Surrogate-model predictions

Calculations on R-3m Ba3Nb2O8(0001) on Pmn21 Cu2CdSiS4(110) with ML-predicted r²SCAN+rVV10 yield a work of interfacial separation of 0.62 J/m^2.

Calculations on Au(111) on Sn-ended SrSnO3(010) (orthorhombic perovskite structure) with ML-predicted r²SCAN+rVV10 (remark: this method failed a lab check: a work of adhesion's change between two substrates) yield a work of separation (WoS) of 1.03 J/m^2.